Estimates, from a fitted model

Columns: ML-estimated volume per atom [Å³/atom]; ML-estimated formation enthalpy [eV atom⁻¹]; ML-estimated thermal conductivity k [W/(m K)]
Hg12PBrCl2O6 (P3): 22, -0.65, 0.55
CaSbAl: 27, -0.63, 3.45
Sn2H3O2N: 13.9, -0.77, 2.17
Ni7Cl2O3: 12.6, -0.73, 10.8
Yb2Hf2O7: 12.5, -3.8, 2.67
Sb2Pd3S8: 22, -0.33, 2.99
Pr3Bi5S12: 25, -1.1, 0.69
K2PtC6As6: 25, 0.38, 3.08
NiH6Ga2SeNCl: 13.7, -0.45, 1.39
ScFe0.3Os0.7: 16.7, -0.37, 32.3
La4MnBi2Se10: 27, -1.5, 0.72
NaEuC3O6: 12.9, -1.9, 2.40
BaIr2Sn2 (I4/mmm): 23, -0.51, 16.0
K0.6Na0.4Be2BO3F2: 11.4, -3.1, 3.02
K13P4N10Cl3 (Fm-3m): 20, -1.0, 1.35
EuMn2: 20, -0.05, 2.84
Y3FeC4: 13.9, -0.51, 5.2
La21Al40: 23, -0.52, 16.6
Ge0.522Ba0.2436Sn0.1624Mn0.072Te (Fm-3m): 31, -0.60, 0.59
Y6Al16Pd7: 18.1, -0.8, 19.6
C7Ba2I2F3: 20, -1.1, 1.93
KNaBeF4: 13.6, -3.3, 2.08
PClF12: 13.9, -1.7, 1.01
SmIn3B4O12: 10.9, -2.6, 3.99
KSi3P3: 23, -0.44, 6.0
NbBr: 23, -0.70, 4.11
MnH12Ti8C6Cl8.46Br0.54O8: 14.8, -1.5, 2.58
Ge2Co3S2: 13.8, -0.38, 3.03
Cl11Co11Te: 19.5, -0.69, 1.51
Nd3SeI2N3O18: 14.4, -1.4, 1.15
Cs3Cl2: 48, -1.8, 0.67
La2CdO4: 16.2, -3.0, 2.38